Q: What does ML-r2SCAN meta-GGA give for La₂IrPd (space group P2₁/m, #11)?
A: The bulk modulus is 80 GPa.

Q: What does ML-r2SCAN meta-GGA give for hexagonal ErH₃?
A: The bulk modulus is 91 GPa.

Q: What does ML-DFT-LDA give for Ti₉TeN₃O₂ (space group I-4m2, #119)?
A: The bulk modulus is 207 GPa.

Q: What does ML-r2SCAN+rVV10 give for KHf₈Ga₄Cu₃Se₁₆ (space group I-42m, #121)?
A: The bulk modulus is 54 GPa.

Task: estimate the ML-r2SCAN+D4 result for Sb₃AsS₆ (space group Cm, #8).
Answer: bulk modulus 23.6 GPa

Task: estimate the ML-r2SCAN meta-GGA result for Al₆RhN₄ (space group I4/mmm, #139).
Answer: bulk modulus 201 GPa

Task: estimate the ML-r2SCAN meta-GGA result for InScAl2O6 (space group Cm).
Answer: bulk modulus 171 GPa

Q: What does ML-r2SCAN meta-GGA give for HfTiIr2Rh2Al2 (space group P-4m2)?
A: The bulk modulus is 226 GPa.

Task: estimate the ML-r2SCAN+U result for Nd₂V₂O₇ (space group P-1, #2).
Answer: bulk modulus 108 GPa

Task: estimate the ML-r2SCAN+rVV10 result for Ba₂SrGa₂Sb₄ (space group C2/m, #12).
Answer: bulk modulus 35.3 GPa

Task: estimate the ML-r2SCAN+rVV10 result for CuClF (space group R-3m).
Answer: bulk modulus 34.0 GPa

Q: What does ML-r2SCAN meta-GGA give for K2TlTeS (space group P21/m)?
A: The bulk modulus is 17.7 GPa.

Q: What does ML-r2SCAN+U give for Rh₅W₃O₂₀ (space group P1, #1)?
A: The bulk modulus is 100 GPa.

Task: estimate the ML-r2SCAN meta-GGA result for TiNi₆B₈W₁₀ (space group R-3m, #166).
Answer: bulk modulus 315 GPa

Q: What does ML-r2SCAN meta-GGA give for Ba3Ga2H12 (space group P-3m1)?
A: The bulk modulus is 27.5 GPa.

Task: estimate the ML-r2SCAN meta-GGA result for Sc5Ir4Sn (space group R-3m).
Answer: bulk modulus 146 GPa

Task: estimate the ML-r2SCAN meta-GGA result for Ga2MgPt9 (space group P4/mmm).
Answer: bulk modulus 230 GPa

Task: estimate the ML-r2SCAN meta-GGA result for Ga₃Cu₇Sn₂Pd₆ (space group P-62m, #189).
Answer: bulk modulus 145 GPa

Task: estimate the ML-r2SCAN meta-GGA result for Cd₄In₆Ni₁₂Te (space group I-43m, #217).
Answer: bulk modulus 118 GPa

Q: What does ML-r2SCAN meta-GGA give for BaPd₂RhB₂ (space group Imma, #74)?
A: The bulk modulus is 134 GPa.

Task: estimate the ML-r2SCAN meta-GGA result for LiSi₄B₄O₁₄ (space group Immm, #71).
Answer: bulk modulus 47.5 GPa

Task: estimate the ML-r2SCAN+rVV10 result for BaGa₂As₂ (space group P4₂mc, #105).
Answer: bulk modulus 53 GPa

Task: estimate the ML-r2SCAN+D4 result for PoBSe (space group R-3m).
Answer: bulk modulus 29.6 GPa

Task: estimate the ML-r2SCAN meta-GGA result for Ca₅La₄Y₆ (space group P6₃/mcm, #193).
Answer: bulk modulus 26.1 GPa

Task: estimate the ML-r2SCAN+rVV10 result for Cr₃Ti₂WO₁₆ (space group P2₁/m, #11).
Answer: bulk modulus 41.0 GPa

Q: What does ML-r2SCAN meta-GGA give for PbIn7Ga24N32 (space group P-43m)?
A: The bulk modulus is 177 GPa.

Task: estimate the ML-r2SCAN meta-GGA result for Ba₆AuIn₂ (space group P2₁/c, #14).
Answer: bulk modulus 15.1 GPa

Q: What does ML-r2SCAN meta-GGA give for Nb6Sb6Te2Au3Se3 (space group I4mm)?
A: The bulk modulus is 102 GPa.

Task: estimate the ML-r2SCAN+rVV10 result for Ga₄ON₃ (space group I-42m, #121).
Answer: bulk modulus 164 GPa

Task: estimate the ML-r2SCAN meta-GGA result for Mg₂CdP₂ (space group Ibca, #73).
Answer: bulk modulus 59 GPa

Q: What does ML-r2SCAN+U give for Cu₃ZnFe₄O₁₂ (space group R3m, #160)?
A: The bulk modulus is 194 GPa.

Q: What does ML-r2SCAN meta-GGA give for KNi34Zn23GaGe5 (space group Cmmm)?
A: The bulk modulus is 144 GPa.